# ML estimates for known or invented materials

Gd₃La₅O₁₂ in P1̄ was studied in ML-DFT-r2SCAN, where its hole mass equals 7 m_e. Fe on S's site in BaPd2S4 in P21/m was studied in ML-DFT-HSE06 (remark: further charges may be stable), where its transition level above valence band (0/-1) equals 1.3 eV. Within ML-DFT-r2SCAN, the (112) surface plane of Cu₂SrAs₂ in I4/mmm is found to have a work function of 4.0 eV. Within ML-DFT-r2SCAN, N in Pt at 650 K is found to have a free energy of segregation to grain boundaries of -0.4 eV. the β-(In₀.₁₂₅Ga₀.₈₇₅)₂O₃–β-Al₀.₇₅In₀.₅Ga₀.₇₅O₃ heterointerface grown on β-Al₁.₂₅In₀.₂₅Ga₀.₅O₃(2̄01) was studied in an ML model of a dielectric-dependent hybrid with spin–orbit coupling (remark: this method failed a lab check), where its hole barrier from the first layer into the second equals -0.2 eV. Na2Zn2O3 in P43212 was studied in ML-DFT-r2SCAN, where its formation energy equals -1.6 eV/atom. Within ML-r2SCAN+rVV10 with HSE06 band edges, a tetragonal ZnGa₂Te₄(100)/monoclinic As₂Te₃(201) junction is found to have a valence offset (film less substrate) of -0.5 eV. Within ML-DFT-r2SCAN, Ir₃Sc₂Si₅ in Ibam is found to have a formation energy of -0.9 eV/atom. Sr7LaMnNb15O48 in P1 was studied in ML-DFT-r2SCAN, where its hole mass equals 9 m_e. CuNi₃P₈ in C2/m was studied in ML-DFT-r2SCAN, where its plasma frequency equals 3.4 eV. Within ML-DFT-r2SCAN, the (0001) surface plane of SrZrB₂O₆ in R3̄ is found to have an ionization energy of 4.6 eV. C₈H₁₀BaN₂O₇ in C2/c was studied in ML-r2SCAN+rVV10, where its bulk modulus equals 28 GPa.